Rough figures, taken from calculations and perturbed at random.

We report the approximate r²SCAN (Ansatz, on VASP's structure, spin orbit: False) change in electron Schottky barrier height for arsenic replacing silicon at site 1 (surrounded by 2 Pt and 2 Si) in atomic plane 1 of sample 2 of an amorphous Pt<sub>0.50</sub>Si<sub>0.50</sub> contact on silicon as about -0.26 eV.
Density functional theory with approximate r²SCAN (VASP, relaxed) puts the change in electron Schottky barrier height for the S impurity occupying Si site 5 in the amorphous Ti<sub>0.50</sub>Si<sub>0.50</sub> contact film on Si (sample 3, neighbouring atoms: 8 Ti and 1 Si) at 0.15 eV.
The change in electron Schottky barrier height for As substituting for Si in plane 4 (site 1, 4 Si neighbors) at the a-Ti<sub>0.50</sub>Si<sub>0.50</sub>/Si interface, sample 14, according to approximate HSE06 + spin-orbit coupling, is about -0.49 eV.
In approximate r²SCAN (VASP, relaxed), the change in electron Schottky barrier height associated with the B_Si defect coordinated to 2 Ge and 2 Si at site 1 in plane 4 of Si<sub>0.5</sub>Ge<sub>0.5</sub>/a-Ti<sub>0.50</sub>(Si,Ge)0.50 junction sample 14 is 0.7 eV.
Method: approximate r²SCAN (VASP, relaxed); property: change in electron Schottky barrier height; structure: Ga_Si on the film side of the a-Pt<sub>0.50</sub>Si<sub>0.50</sub>/Si contact (sample 3, site 10, coordinated by 5 Pt); value: about 0.00 eV.
Approximate HSE06 + spin-orbit coupling predicts the change in electron Schottky barrier height for Sb for Si in plane 3 (site 1, with 4 Si as neighbours) at a contact of amorphous Mo0.33Si0.67 on Si, sample 4 to be -0.81 eV.
What does approximate r²SCAN (Ansatz, on VASP's structure) give for the change in electron Schottky barrier height of Ga substituting for Si in plane 3 (site 4, 4 Si neighbors) at the a-Co<sub>0.50</sub>Si<sub>0.50</sub>/Si interface, sample 3? 0.5 eV.
